Learned estimates of DFT results for known or invented materials (not simulated directly)

Formula  Symmetry  Method  Plasma frequency [eV]
hexagonal Al3Pd4Ru intermetallic  No. 194  ML-r²SCAN  3.83
Sr4NiRh2Ge5  C2/m  ML-r²SCAN  2.95
tetragonal Y5Ir2Au intermetallic  No. 140  ML-r²SCAN  2.22
hexagonal SiHf5  No. 189  ML-r²SCAN  2.93
Zr2PtSn3  Cm  ML-r²SCAN  2.65
monoclinic Co4Ni intermetallic  No. 11  ML-r²SCAN  6.70
tetragonal YMnB (yttrium manganese boride)  No. 129  ML-r²SCAN+rVV10  3.15
monoclinic Ba2Ca2Au3 intermetallic  No. 12  ML-r²SCAN  2.62
ZrNb2O5  C2  ML-r²SCAN  1.09
rhombohedral ZrNbN2 (zirconium niobium nitride)  No. 166  ML-r²SCAN  8.07
rhombohedral Sr4NiAgAu2 intermetallic  No. 166  ML-r²SCAN  4.07
La4AgPt2  C2/m  ML-r²SCAN  2.72
ThNb3Cu10Rh  Pnma  ML-r²SCAN  2.56
trigonal Ti15Al10V6Ga9 intermetallic  No. 164  ML-r²SCAN  1.42
orthorhombic Na2LaInPd2Pt16  No. 51  ML-r²SCAN  3.65
orthorhombic Y2Pd4Ga3Ge (yttrium palladium gallium germanide)  No. 65  ML-r²SCAN  4.73
monoclinic Co2NiPd6 intermetallic  No. 12  ML-r²SCAN  5.20
tetragonal Sr2Ag3ZnSn4 intermetallic  No. 115  ML-r²SCAN  4.82
tetragonal Cu8Ag intermetallic  No. 139  ML-r²SCAN  8.35
hexagonal Mn3PdAl3Ge2 (manganese palladium aluminum germanide)  No. 189  ML-r²SCAN  3.56
tetragonal YPt2Ru9 intermetallic  No. 141  ML-r²SCAN  3.26
CaIr2In3  Cmcm  ML-r²SCAN  3.72
hexagonal LaAu3In2 intermetallic  No. 194  ML-r²SCAN  4.73
tetragonal Ba4GaBi4 intermetallic  No. 137  ML-r²SCAN+rVV10  1.63